{"compound": "monolayer GeSe on NiSi2(110)", "method": "ML-r2SCAN+rVV10", "unrelaxed work of separation W_sep [J m-2]": 0.72}
{"compound": "NbSe2/1L-PdSe2", "method": "ML-r2SCAN+rVV10", "unrelaxed work of separation W_sep [J m-2]": 0.30}
{"compound": "monolayer GaSe on TiC(100)", "method": "ML-r2SCAN+rVV10", "unrelaxed work of separation W_sep [J m-2]": 0.40}
{"compound": "Y (0001)/1L-GeSe", "method": "ML-r2SCAN+rVV10", "unrelaxed work of separation W_sep [J m-2]": 4.29}
{"compound": "Al (100)/1L-GaS", "method": "ML-r2SCAN+rVV10", "unrelaxed work of separation W_sep [J m-2]": 0.27}
{"compound": "Au (100)/1L-WSSe (S side down)", "method": "ML-r2SCAN+rVV10", "unrelaxed work of separation W_sep [J m-2]": 0.69}
{"compound": "Ru (10-11)/1L-ZrS3", "method": "ML-r2SCAN+rVV10", "unrelaxed work of separation W_sep [J m-2]": 4.21}
{"compound": "Mo (111)/1L-ZrS3", "method": "ML-r2SCAN+rVV10", "unrelaxed work of separation W_sep [J m-2]": 5.17}
{"compound": "Pd (111)/1L-Sb2Te3", "method": "ML-r2SCAN+rVV10", "unrelaxed work of separation W_sep [J m-2]": 1.89}
{"compound": "Td-MoTe2/1L-Bi2Se3", "method": "ML-r2SCAN+rVV10", "unrelaxed work of separation W_sep [J m-2]": 0.26}
{"compound": "Pb (110)/1L-Bi2Te3", "method": "ML-r2SCAN+rVV10", "unrelaxed work of separation W_sep [J m-2]": 0.45}
{"compound": "TiTe2/1L-SnO", "method": "ML-r2SCAN+rVV10", "unrelaxed work of separation W_sep [J m-2]": 0.22}
{"compound": "monolayer SnO on graphite", "method": "ML-r2SCAN+rVV10", "unrelaxed work of separation W_sep [J m-2]": 0.22}
{"compound": "Ca2N/1L-ZrS3", "method": "ML-r2SCAN+rVV10", "unrelaxed work of separation W_sep [J m-2]": 3.15}
{"compound": "Zn (0001)/1L-HfS2", "method": "ML-r2SCAN+rVV10", "unrelaxed work of separation W_sep [J m-2]": 0.47}
{"compound": "monolayer α-In2Se3 (octahedral In down) on Ag(100)", "method": "ML-r2SCAN+rVV10", "unrelaxed work of separation W_sep [J m-2]": 0.91}